ML-r2SCAN predicts that Ba3SiO5 (space group P63mc) has an average phonon frequency ⟨ω⟩ of 310 1/cm. ML-r2SCAN+rVV10 gives Sn2NiCdSb4 (space group Pmc2_1, orthorhombic) an average phonon frequency ⟨ω⟩ of 121 1/cm. ML-r2SCAN predicts that La6SeO12 (space group R-3, rhombohedral) has an average phonon frequency ⟨ω⟩ of 293 1/cm. ML-r2SCAN gives Hf14ZrTcO32 (space group P1) an average phonon frequency ⟨ω⟩ of 367 1/cm. ML-r2SCAN gives Ga3Pt12Rh (space group P4/mmm, tetragonal) an average phonon frequency ⟨ω⟩ of 125 1/cm. ML-r2SCAN+U predicts that WGd3O7 (space group P2_12_12_1, orthorhombic) has an average phonon frequency ⟨ω⟩ of 315 1/cm. ML-r2SCAN+rVV10 gives Sn3Tl6Ba8P10S20 (space group P-1, triclinic) an average phonon frequency ⟨ω⟩ of 181 1/cm. ML-r2SCAN+U predicts that CrPdMoO7 (space group P-1) has an average phonon frequency ⟨ω⟩ of 403 1/cm. ML-r2SCAN+rVV10 predicts that ZnCdTeS (space group P2_1, monoclinic) has an average phonon frequency ⟨ω⟩ of 151 1/cm. ML-r2SCAN gives BaP2N4 (space group P6_322, hexagonal) an average phonon frequency ⟨ω⟩ of 539 1/cm. ML-r2SCAN gives Bi3Ga2LaAs2O12 (space group P2_1/m, monoclinic) an average phonon frequency ⟨ω⟩ of 313 1/cm. ML-r2SCAN gives SrZn2P2 (space group I4/mmm) an average phonon frequency ⟨ω⟩ of 170 1/cm. ML-r2SCAN gives CoMgF6 (space group R-3, rhombohedral) an average phonon frequency ⟨ω⟩ of 340 1/cm. ML-r2SCAN gives Pt2NaSe3 (space group P-3m1, trigonal) an average phonon frequency ⟨ω⟩ of 151 1/cm. ML-r2SCAN+rVV10 gives AsS2 (space group P2_1, monoclinic) an average phonon frequency ⟨ω⟩ of 214 1/cm. ML-r2SCAN predicts that RaF3 (space group Pmmn, orthorhombic) has an average phonon frequency ⟨ω⟩ of 173 1/cm. ML-r2SCAN+U predicts that Sr3TiMg2W2O12 (space group P1) has an average phonon frequency ⟨ω⟩ of 339 1/cm. ML-r2SCAN+rVV10 predicts that monoclinic titanium tetrabromide has an average phonon frequency ⟨ω⟩ of 132 1/cm. ML-r2SCAN+rVV10 predicts that Zr9S2 (space group I4_1/amd, tetragonal) has an average phonon frequency ⟨ω⟩ of 172 1/cm. ML-r2SCAN+rVV10 gives NiYMgSe3 (space group Cmcm, orthorhombic) an average phonon frequency ⟨ω⟩ of 152 1/cm. ML-r2SCAN predicts that CaZn2WO6 (space group R3) has an average phonon frequency ⟨ω⟩ of 335 1/cm. ML-r2SCAN+rVV10 predicts that BaGa2Se2S2 (space group Cccm) has an average phonon frequency ⟨ω⟩ of 173 1/cm. ML-r2SCAN+U predicts that Fe2CaF6 (space group Cccm, orthorhombic) has an average phonon frequency ⟨ω⟩ of 251 1/cm. ML-r2SCAN gives Y3Sc5Se (space group P6_3/mcm, hexagonal) an average phonon frequency ⟨ω⟩ of 144 1/cm.